Surrogate-model predictions

compound  theory  remark  work of separation [J/m²]
ZrMo2(110) deposited on BaPd(010)  ML-r2SCAN+rVV10  -  1.93
Fd-3m ZrMo2(100) on P4/nmm SnO(001)  ML-r2SCAN+rVV10  this method failed a lab check: work of separation  1.62
Nb2AlC(10-10) deposited on SnO2(110)  ML-r2SCAN+rVV10  this method failed a lab check: work of separation  2.07
Ta2Se3(10-1) deposited on K2PtCl4(001)  ML-r2SCAN+rVV10  this method failed a lab check: work of separation  0.19
CuAu3(111) deposited on GaAsO4(0001)  ML-r2SCAN+rVV10  this method failed a lab check: work of separation  1.19
NbPd3(101) deposited on Pd2Si(11-21)  ML-r2SCAN+rVV10  -  3.73
Rh(111) on Mo-ended Mo2B(001) (CuAl2 structure)  ML-r2SCAN+rVV10  this method has passed no lab check, and failed one on pairs that react  5.76
WSi2(101) deposited on Ni3Sn4(100)  ML-r2SCAN+rVV10  -  2.76
TaB2(0001) deposited on Co2B(110)  ML-r2SCAN+rVV10  -  5.45
Re(0001) deposited on YGa2(11-20)  ML-r2SCAN+rVV10  -  3.61
MgIn2S4(100) deposited on NaTmS2(10-14)  ML-r2SCAN+rVV10  -  0.59
P-3m1 Ni2In3(01-11) on P4/nmm BaHI(001)  ML-r2SCAN+rVV10  this method failed a lab check: work of separation  0.29
Gd2BiO2(103) deposited on Sn(110)  ML-r2SCAN+rVV10  -  0.75
In(110) deposited on NiB(010)  ML-r2SCAN+rVV10  -  1.88
P63/mmc Hf(10-11) on P-3m1 PtSe2(0001)  ML-r2SCAN+rVV10  -  2.39
Yb(100) deposited on NbGa3(001)  ML-r2SCAN+rVV10  -  2.37
Pmn21 WTe2(001) on Fd-3m LaNi2(100)  ML-r2SCAN+rVV10  -  1.31
NbRh3(100) deposited on NbTe2(20-1)  ML-r2SCAN+rVV10  -  2.02
ZrSi2(010) deposited on GdGaO3(100)  ML-r2SCAN+rVV10  this method failed a lab check: work of separation  1.93
P63/mmc Ti(0001) on I41/a ZrGeO4(001)  ML-r2SCAN+rVV10  this method failed a lab check: work of separation  4.12
BaO2H2(001) deposited on RbCaF3(100)  ML-r2SCAN+rVV10  -  0.79
Sb(0001) deposited on InTe(100)  ML-r2SCAN+rVV10  -  0.36
YPd3(100) deposited on Zr3Te(100)  ML-r2SCAN+rVV10  -  3.38
R-3m RbHoO2(0001) on P2/c GdTaO4(010)  ML-r2SCAN+rVV10  -  0.25
R-3 La4Ti3O12(10-14) on Fm-3m MgSe(100)  ML-r2SCAN+rVV10  -  0.68
WC(10-10) deposited on tetragonal YSi2(001)  ML-r2SCAN+rVV10  -  3.56
ZnF2(110) deposited on CaS(100)  ML-r2SCAN+rVV10  -  0.76
Pd4Se(110) deposited on Ta2GaC(0001)  ML-r2SCAN+rVV10  -  5.06
Li2O(110) (antifluorite structure)–Ga(010) interface  ML-r2SCAN+rVV10  this method failed a lab check: a work of adhesion's change between two substrates  0.87
Zr3Al3C5(0001) deposited on Li(110)  ML-r2SCAN+rVV10  -  2.08
PdAs2(100) deposited on CuAu(101)  ML-r2SCAN+rVV10  -  1.83
Fm-3m La(111) on F-43m BeSe(111)A  ML-r2SCAN+rVV10  this method failed a lab check: work of separation  1.79